These calculated values have been blurred a little, so none is exact

The Sb–vacancy complex (Sb_Ge–V_O) in rutile GeO2 was studied in approximate HSE06, where its binding energy (positive if they attract) (Sb_Ge(+1) + v_O(+2) → Sb_Ge–v_O(+3)) equals -1.84 eV.

The Al–Sr complex (Al_Zr–Sr_Zr) in m-ZrO2 was studied in approximate HSE06 (remark: the host may rearrange around Al_Zr–Sr_Zr(0); the host may rearrange around Sr_Zr(0)), where its binding energy (positive if they attract) (Al_Zr(0) + Sr_Zr(0) → Al_Zr–Sr_Zr(0)) equals 1.21 eV.

Within approximate HSE06, Al on Hf's site next to interstitial H in HfO2 (Pca21) is found to have a transition level above valence band (+1/0) of 0.89 eV.

The F–vacancy complex (F_O–V_Hf) in hafnon (HfSiO4) was studied in approximate HSE06 (remark: F_O–v_Hf(-5) has rearranged away from the named sites; the host may rearrange around F_O–v_Hf(-5); F_O–v_Hf(-5) may not be converged), where its transition level above valence band (-3/-5) equals 6.38 eV.

The Sc–W complex (Sc_Hf–W_Hf) in monoclinic HfZrO4 (Pc) (ordered alloy) was studied in approximate HSE06, where its transition level above valence band (+2/+1) equals -0.1 eV.

Diffusion of the F_O-V_O complex in hexagonal ZnO (P63mc) (wurtzite, q = +3) was studied in approximate HSE06 (remark: The guest and the vacancy have formal charges of one sign, so they may repel, and be kept together only by the definition; The lowest form's or the saddle's largest moves, in the smaller cell and then in HSE06, add up to over 0.8 Å, so HSE06's value is less sure), where its migration barrier (within the (0 0 1) plane) equals 1.05 eV.

Co migration by the interstitial mechanism in La2O3 (P-3m1) (hexagonal, charge 0, unpaired electrons: 1) was studied in approximate r2SCAN, where its migration barrier (within the (0 0 1) plane) equals 0.48 eV.

Within approximate HSE06, the B–N complex (B_Si–N_C) in 3C-SiC is found to have a binding energy (positive if they attract) (B_Si(-1) + N_C(+1) → B_Si–N_C(0)) of 0.7 eV.